Estimated by a model fitted to DFT

With ML-predicted r²SCAN+rVV10, we obtain for Fm-3m La (111)/R3m Sb2TeSe2 (0001) (remark: this method failed a lab check: work of separation) an ideal work of separation (W_sep) of 1.93 J m-2.
With ML-predicted r²SCAN+rVV10, we obtain for Pnnm PtGe2 (101)/P6_3/mmc Tm (10-11) an ideal work of separation (W_sep) of 3.53 J m-2.
Calculations on Cmcm Fe3Al2Si4 (001)/I4/m Nb4N5 (100) with ML-predicted r²SCAN+rVV10 yield an ideal work of separation (W_sep) of 2.66 J m-2.
With ML-predicted r²SCAN+rVV10, we obtain for I4/mcm Co2B (110)/Fm-3m NdSe (100) an ideal work of separation (W_sep) of 2.58 J m-2.